| Compound | Symmetry | Functional | Elastic constant C$_{66}$ [GPa] |
|---|---|---|---|
| Zr4CuIr8Au3 | P4/mmm | ML-r2SCAN | 118.4 |
| triclinic C$_{12}$H$_{18}$Cu$_4$S$_4$N$_4$ | #2 | ML-r²SCAN+rVV10 | 9.2 |
| orthorhombic Co$_2$TcAs$_3$ | #38 | ML-r2SCAN | 109.4 |
| triclinic Ca$_4$MgGa$_{11}$Ir$_5$Ru | #2 | ML-r2SCAN | 40.9 |
| monoclinic C$_7$H$_4$N$_2$O$_2$Ge | #4 | ML-r²SCAN+rVV10 | 6.5 |
| monoclinic C$_6$H$_6$NNaO$_3$S | #14 | ML-r²SCAN+rVV10 | 7.7 |
| tetragonal Zn$_4$TiRh$_5$ | #123 | ML-r2SCAN | 106.3 |
| CuMn4 | P4/nbm | ML-r2SCAN | 73.4 |
| monoclinic Ca$_2$MnF$_8$ | #12 | ML-r2SCAN | 14.2 |
| triclinic Ba$_3$Al$_3$N$_5$ | #2 | ML-r2SCAN | 43.6 |
| Y3Ta10Ti5C15 | Cc | ML-r2SCAN | 155.1 |
| Zr4Ga3Co | Pm | ML-r2SCAN | 96.1 |
| Sr3Mg2Ni4 | C2/m | ML-r2SCAN | 20.7 |
| tetragonal Sr$_5$Rh$_4$Ni | #123 | ML-r2SCAN | 21.7 |
| La2IrMg3Ga4 | P-4m2 | ML-r2SCAN | 34.9 |
| triclinic Ca$_3$Zn$_2$N$_4$ | #2 | ML-r2SCAN | 46.8 |
| tetragonal Ca$_3$Zr$_{18}$Zn$_4$In$_6$Au$_4$ | #99 | ML-r2SCAN | 46.9 |
| BaTl(SO4)2 | P-1 | ML-r2SCAN | 17.1 |
| tetragonal LaMnIn | #129 | ML-r2SCAN | 38.9 |
| triclinic H$_{12}$PbC$_{11}$N$_2$O$_5$ | #2 | ML-r²SCAN+rVV10 | 8.1 |
| monoclinic Zn$_2$Pt$_2$Cu$_3$ | #12 | ML-r2SCAN | 72.9 |
| Sr8LiP5 | I-4 | ML-r²SCAN+rVV10 | 18.3 |
| Y2PtZr3 | Pmm2 | ML-r2SCAN | 37.3 |
| orthorhombic Ba$_{14}$TaNbSe$_5$S$_5$ | #63 | ML-r²SCAN+rVV10 | 19.0 |